TiSi (titanium monosilicide) [Cmcm], silicon vacancy migration, path: the easiest by ML-r2SCAN on a learned potential's paths => migration barrier 0.6 eV
amorphous Hf78Ti22 oxide by ML-r2SCAN with HSE06's shift (remark: a learned potential made the glass; this method failed a lab check) => predicted Tauc gap 4.3 eV
yttrium actinium gallium nitride YAcGaN3 [C2/c] by ML-r2SCAN+rVV10, without spin-orbit coupling, over all directions => electron effective mass 0.6 electron masses
ThSeS(211) slab [F-43m] by ML-r2SCAN+rVV10 => surface energy 0.8 J/m²
cadmium mercury sulfide Cd2HgS3 [Fdd2], sulfur-on-mercury antisite (S(Hg)), in the growth that favours it most by ML-r2SCAN with HSE06 band edges (remark: further charges may be stable) => formation energy with Fermi level in mid gap 1.8 eV
Na15YLu7Cu7Te37 [Cmmm] by ML-hybrid DFT (HSE06) => predicted band gap 0.1 eV
K3Pt2S4 [Imm2], K and Pt on each other's sites, charge: 0 by ML-DFT (r2SCAN) => energy to exchange two nearby atoms 2.4 eV
Zr (zirconium) [P63/mmc], dilute limit of Ge doping by ML-DFT (r2SCAN) => heat of solution from its element -1.1 eV